Machine-learning estimates, not calculations

theta-Al$_{2}$O$_{3}$, H$_{i}$–Te$_{O}$ complex / ML-estimated HSE06 hybrid DFT (remark: shallow levels aren't counted) / (4+/3+) CTL above the VBM: 0.03 eV
2H-MoS$_{2}$, C$_{Mo}$–Ba$_{Mo}$ complex / ML-predicted HSE06 hybrid DFT (remark: shallow levels aren't counted) / (0/-) CTL above the VBM: 0.53 eV
cubic Y2O3 [Ia-3], Al on Y's site next to As on Y's site / surrogate HSE06 hybrid DFT (remark: shallow levels aren't counted) / (3-/4-) CTL above the VBM: 5.37 eV
monoclinic HfO2 [P21/c], C on O's site next to W on Hf's site / ML-estimated HSE06 hybrid DFT (remark: shallow levels aren't counted) / (-/2-) CTL above the VBM: 4.77 eV
tungstenite (WS$_{2}$) [P6$_{3}$/mmc], Y$_{W}$–Fe$_{W}$ complex / estimated HSE06 hybrid DFT (remark: shallow levels aren't counted) / (0/-) CTL above the VBM: 0.34 eV
zinc-blende ZnSe [F$\bar{4}$3m], Ni$_{i}$–Na$_{Zn}$ complex / surrogate HSE06 hybrid DFT (remark: shallow levels aren't counted) / (+/0) CTL above the VBM: 0.87 eV
m-ZrO$_{2}$, Co$_{i}$–Ga$_{O}$ complex / ML-predicted HSE06 hybrid DFT (remark: shallow levels aren't counted) / (5+/4+) CTL above the VBM: 1.98 eV
wurtzite AlN [P6$_{3}$mc], H$_{i}$–Se$_{N}$ complex / surrogate HSE06 hybrid DFT (remark: shallow levels aren't counted) / (2+/0) CTL above the VBM: 2.61 eV
4H-SiC [P6$_{3}$mc], C$_{i}$–Sb$_{C}$ complex / ML-HSE06 hybrid DFT (remark: shallow levels aren't counted) / (3+/2+) CTL above the VBM: 0.53 eV
fluorite CaF$_{2}$, Ge$_{Ca}$–Ge$_{Ca}$ complex / ML-estimated HSE06 hybrid DFT (remark: shallow levels aren't counted) / (0/2-) CTL above the VBM: 7.42 eV
HfZrO$_{4}$ (hafnium zirconium oxide) [Pc], Li$_{Hf}$–Be$_{Zr}$ complex, an ordered alloy / ML-estimated HSE06 hybrid DFT (remark: shallow levels aren't counted) / (+/0) CTL above the VBM: 0.85 eV
diamond cubic Si [Fd-3m], interstitial Mn next to interstitial Ni / ML-predicted HSE06 hybrid DFT (remark: shallow levels aren't counted) / (2+/+) CTL above the VBM: 0.3 eV
zinc-blende GaAs, H$_{i}$–Ti$_{Ga}$ complex / ML-estimated HSE06 hybrid DFT (remark: shallow levels aren't counted) / (2+/+) CTL above the VBM: 0.24 eV
bixbyite Sc$_{2}$O$_{3}$, W$_{Sc}$–F$_{O}$ complex / estimated HSE06 hybrid DFT (remark: shallow levels aren't counted) / (0/-) CTL above the VBM: 4.98 eV
MgO [Fm-3m], As on O's site next to a vacancy of O / ML-predicted HSE06 hybrid DFT (remark: shallow levels aren't counted) / (4+/3+) CTL above the VBM: 0.45 eV
cassiterite (SnO$_{2}$), F$_{O}$–C$_{O}$ complex / estimated HSE06 hybrid DFT (remark: shallow levels aren't counted) / (7+/5+) CTL above the VBM: 0.83 eV
cubic BAs [F$\bar{4}$3m], Ti$_{B}$–Ga$_{B}$ complex / ML-estimated HSE06 hybrid DFT (remark: shallow levels aren't counted) / (+/0) CTL above the VBM: 1.06 eV
low quartz (SiO$_{2}$), Li$_{i}$–V$_{O}$ complex / estimated HSE06 hybrid DFT (remark: shallow levels aren't counted) / (0/-) CTL above the VBM: 6.63 eV
sphalerite-type CdTe, Sn$_{Cd}$–Be$_{Cd}$ complex / ML-predicted HSE06 hybrid DFT (remark: shallow levels aren't counted) / (2+/0) CTL above the VBM: 0.88 eV
bixbyite In2O3 [Ia-3], I on O's site next to interstitial vanadium (V, which isn't a vacancy) / ML-predicted HSE06 hybrid DFT (remark: shallow levels aren't counted) / (4+/3+) CTL above the VBM: 1.64 eV
wurtzite GaN, Ti$_{Ga}$–Ti$_{Ga}$ complex / surrogate HSE06 hybrid DFT (remark: shallow levels aren't counted) / (+/0) CTL above the VBM: 2.75 eV
hexagonal La$_{2}$O$_{3}$, V$_{La}$–W$_{La}$ complex / ML-HSE06 hybrid DFT (remark: shallow levels aren't counted) / (-/2-) CTL above the VBM: 3.42 eV
beta-Ga$_{2}$O$_{3}$, Mo$_{Ga}$–In$_{Ga}$ complex / estimated HSE06 hybrid DFT (remark: shallow levels aren't counted) / (2+/+) CTL above the VBM: 2.04 eV
zinc-blende SiGe, In$_{Si}$–Ga$_{Si}$ complex, an ordered alloy / estimated HSE06 hybrid DFT (remark: shallow levels aren't counted) / (-/2-) CTL above the VBM: 0.23 eV